amorphous Ga0.08Ge0.44Te0.39Se0.09; ML-HSE06 hybrid DFT (remark: a learned potential made the glass); predicted gap without tail states 1.4 eV
amorphous Ta80Si20 oxide; ML-r2SCAN meta-GGA (remark: a learned potential made the glass); predicted energy gap including band tails 3.7 eV
amorphous Si0.78Ti0.17Mg0.05O1.95; ML-r2SCAN meta-GGA (remark: a learned potential made the glass); predicted energy gap including band tails 3.3 eV
amorphous Ge0.13As0.15Te0.55Se0.17; ML-HSE06 hybrid DFT (remark: a learned potential made the glass); predicted gap without tail states 1.5 eV
amorphous Si0.21As0.07Sb0.12S0.6; ML-HSE06 hybrid DFT (remark: a learned potential made the glass); predicted gap without tail states 2.9 eV
amorphous Ga0.15Ge0.23Se0.1S0.52; ML-r²SCAN+D3 (remark: a learned potential made the glass); predicted gap without tail states 2.1 eV
amorphous Ge0.09Si0.07As0.08Te0.76; ML-r²SCAN+D3 (remark: a learned potential made the glass); predicted gap without tail states 1.0 eV
amorphous La78Sc12Al10 oxide; ML-HSE06 hybrid DFT (remark: a learned potential made the glass); predicted energy gap including band tails 4.8 eV
amorphous Sb0.12Se0.88; ML-HSE06 hybrid DFT (remark: a learned potential made the glass); predicted gap without tail states 1.8 eV
amorphous Ge0.29Si0.1Sb0.39Te0.22; ML-r²SCAN+D3 (remark: a learned potential made the glass); predicted gap without tail states 1.0 eV
amorphous Ga0.12Te0.88; ML-HSE06 hybrid DFT (remark: a learned potential made the glass); predicted gap without tail states 1.2 eV
amorphous Ge0.38Sb0.18Br0.44; ML-r²SCAN+D3 (remark: a learned potential made the glass); predicted gap without tail states 1.3 eV
amorphous Ge0.22As0.14Se0.23S0.41; ML-r²SCAN+D3 (remark: a learned potential made the glass); predicted gap without tail states 2.1 eV
amorphous Ge0.2Si0.22Se0.58; ML-r²SCAN+D3 (remark: a learned potential made the glass); predicted gap without tail states 1.9 eV
amorphous As27Si15Ge13Te24Se21; ML-HSE06 hybrid DFT (remark: a learned potential made the glass); predicted gap without tail states 1.7 eV
amorphous Ga0.13Si0.19Te0.08S0.6; ML-HSE06 hybrid DFT (remark: a learned potential made the glass); predicted gap without tail states 2.6 eV
amorphous Si84Mg16 oxide; ML-r2SCAN meta-GGA (remark: a learned potential made the glass); predicted energy gap including band tails 4.6 eV
amorphous Si0.15Sb0.11Te0.74; ML-r²SCAN+D3 (remark: a learned potential made the glass); predicted gap without tail states 1.1 eV
amorphous Ge0.27As0.04Te0.55Se0.14; ML-r²SCAN+D3 (remark: a learned potential made the glass); predicted gap without tail states 1.0 eV
amorphous Ge21Al7Te40S32; ML-HSE06 hybrid DFT (remark: a learned potential made the glass); predicted gap without tail states 1.7 eV
amorphous SiAlScOxNy (Si:Al:Sc = 69:24:7, O:N = 88:12); ML-r2SCAN meta-GGA (remark: a learned potential made the glass); predicted energy gap including band tails 3.7 eV
amorphous Al0.47Si0.31Sr0.2Ti0.02O1.565; ML-r2SCAN meta-GGA (remark: a learned potential made the glass); predicted energy gap including band tails 3.9 eV
amorphous Se92Y8 oxynitride with 37% N; ML-r2SCAN meta-GGA (remark: a learned potential made the glass); predicted energy gap including band tails 2.2 eV
amorphous SiTiOxNy (Si:Ti = 94:6, O:N = 83:17); ML-HSE06 hybrid DFT (remark: a learned potential made the glass); predicted energy gap including band tails 3.6 eV
amorphous Si61Al33Y6 oxynitride with 40% N; ML-HSE06 hybrid DFT (remark: a learned potential made the glass); predicted energy gap including band tails 4.4 eV
amorphous As0.4Sb0.23Te0.32Se0.05; ML-r²SCAN+D3 (remark: a learned potential made the glass); predicted gap without tail states 1.0 eV
amorphous SiYTiOxNy (Si:Y:Ti = 87:7:6, O:N = 88:12); ML-HSE06 hybrid DFT (remark: a learned potential made the glass); predicted energy gap including band tails 3.9 eV
amorphous Al0.12Ge0.1Sb0.13Te0.4S0.25; ML-HSE06 hybrid DFT (remark: a learned potential made the glass); predicted gap without tail states 1.7 eV
amorphous Ta64Sb14Sc11Al11 oxide; ML-r2SCAN meta-GGA (remark: a learned potential made the glass); predicted energy gap including band tails 3.6 eV
amorphous Mg66Al29Ti5 oxide; ML-r2SCAN meta-GGA (remark: a learned potential made the glass); predicted energy gap including band tails 3.5 eV
amorphous La0.52Si0.3Sc0.18O1.65; ML-HSE06 hybrid DFT (remark: a learned potential made the glass); predicted energy gap including band tails 5.4 eV
amorphous MgSiOxNy (Mg:Si = 51:49, O:N = 90:10); ML-HSE06 hybrid DFT (remark: a learned potential made the glass); predicted energy gap including band tails 4.6 eV